All values below are estimates from a machine-learned model of what the named method would give, not calculations or measurements. Some random noise has been added.

Here the film-substrate work of separation (including relaxation, with the impurity remaining on the surface where it is more stable) for Al$_{3}$Sc(111) in contact with HfSi(210) across an interface containing Zr at a coverage of 0.88 ML (remark: not checked against measurements) is given by ML-estimated r2SCAN as about 2.6 J m⁻².
With ML-estimated r2SCAN, the work of separation for an interface holding 1.8e14 atoms/cm² of N between Au(111) and SnO$_{2}$(101) (remark: not checked against measurements) is 0.6 J m⁻².
In the ML-estimated r2SCAN description of the Mo(110)/La$_{2}$SiO$_{5}$(-101) stack with a sheet density of 9.0e14 Ti atoms per cm² between the layers (remark: not checked against measurements), the relaxed work of separation (cost per unit area of detaching the film, with the impurity on the more favourable face) is 1.4 J m⁻².
Using ML-estimated r2SCAN, we find that the work of separation after relaxation for the Rh(111)/Ti-ended Ti$_{3}$SiC$_{2}$(0001) interface after the addition of H at a dose of 1.8e14 cm^-2 (remark: not checked against measurements) is 5.2 J m⁻².
Estimated relaxed work of separation (cost per unit area of detaching the film, with the impurity on the more favourable face) for Ni(111)/polar orthorhombic hafnia-structured ZrO$_{2}$(100) with C impurities at 2.6e14 cm⁻² between film and substrate (remark: not checked against measurements) (ML-estimated r2SCAN): 1.31 J m⁻².
The interfacial work of separation (both surfaces relaxed, impurity retained by the one that binds it more strongly) for Sn(100) in contact with MoO$_{2}$(-101) across an interface containing S at a dose of 7.4e14 cm^-2 (remark: not checked against measurements), according to ML-estimated r2SCAN, is about 0.45 J m⁻².
Note on Pb(001) in contact with WO$_{2}$(111) across an interface containing a sheet density of 1.2e15 S atoms per cm² (remark: this method has passed no lab check, and failed one on pairs that react): relaxed adhesion energy (work per area to split the interface, minimized over which surface keeps the impurity) with ML-estimated r2SCAN+rVV10 is 0.66 J m⁻².
